Machine-learning estimates (not simulated directly)

crystal & space group & functional & resistivity at 300 K [μΩ cm] \\
\hline
OsRu2Si3Ti3 & Amm2 & ML-r²SCAN & 92 \\
Ag3Hg3Nb2Ti12Zr4 & Cm & ML-r²SCAN & 120 \\
Pd2SnSr & P6_3/mmc & ML-r²SCAN & 13.6 \\
S3SbSc4 & P6_3/mmc & ML-r²SCAN & 48 \\